Estimates, from a fitted model

For each compound: ML-estimated cell parameter a [nm]; ML-estimated thermal conductivity k [W/(m K)]
Sr₃Fe₃B₅O₁₅ [P6₃mc]: 0.734 5.0
NaAlGeTe₄ [I-4]: 0.762 1.0
Ce0.75Tb0.25FeGe3 [I4mm]: 0.5758 5.6
YCu₆Sn₆ [P6/mmm]: 0.654 26
Pt₂ZrAl [Fm-3m]: 0.6289 13
Tb0.15Ho0.85AgGe [P-62m]: 0.766 1.6
Te2As [P-3m1]: 0.3951 9
Ru₃Al [Pm-3m]: 0.3729 20
TmCuGe [P6₃mc]: 0.4229 6.8
Eu₃Mg₂Cu₂P₄ [P-3m1]: 0.4222 2.7
Ti₀.₆Hf₀.₄H₂ [Fm-3m]: 0.4443 18
LuCuNi4 [P6/mmm]: 0.5073 39
NiB₂Se₄ [Fd-3m]: 0.906 4.7
cubic perovskite RbSrF₃: 0.4780 2.3
SrLa₃.₉₉C₀.₀₁Ti₄O₁₅ [P-3c1]: 0.5890 1.6
Rb3Mo2O9 [P63/m]: 0.743 1.4
Ba2Ag2S3 [I41/amd]: 0.675 0.72
H₅PdI₄SO₃F₃ [R-3]: 0.935 1.1
CaFe₂As₁.₆₈P₀.₃₂ [I4/mmm]: 0.3872 3.0
NdIrC₂F₄ [P4/mmm]: 0.5921 2.8
Sn₀.₈₀₁₆Ge₃.₂₀₆₄P₂.₉₂ [R-3m]: 0.5774 5.5
Li2.3As0.27Se0.73 [Fm-3m]: 0.645 3.0
K3Au2Br9 [P63/m]: 0.919 0.46
Co₂.₅₄Fe₀.₄₆Sn₂S₂ [R-3m]: 0.5785 2.1
ZrC₀.₆O₀.₄ [Fm-3m]: 0.4101 35
La₄FeMg [F-43m]: 1.368 0.77
CoBi [P6₃/mmc]: 0.3903 17
S4PPd3Cl [P63mc]: 0.859 2.4
Co₄Si₂₃ [Pm-3n]: 0.671 17
AgNi₂O₂ [I4/mmm]: 0.3096 21
Pb₂Sc₁.₆₂Nb₀.₃₈O₆ [R3m]: 0.6080 1.5
YH₃F₆ [I4/mmm]: 0.657 2.1